Estimates for ideal, clean interfaces

We ran ML-estimated r2SCAN+rVV10 on Pnnm NiSb2(101) on Fm-3m Al(111) and found that its work of separation W_sep is 1.3 J/m2.
When pyrochlore Bi2Ir2O7(100) deposited on PbFCl-type BaHBr(001) is calculated with ML-estimated r2SCAN+rVV10 (remark: this method failed a lab check: work of separation), the work of separation W_sep is 0.3 J/m2.